{"formula": "N3 Sc1 W1", "sg": "#161", "xc": "ML-r2SCAN meta-GGA", "ε∞ (r2SCAN)": 11}
{"formula": "Bi12 Hf1 O20", "sg": "#146", "xc": "ML-HSE06 hybrid DFT", "optical permittivity ε_opt": 5.3}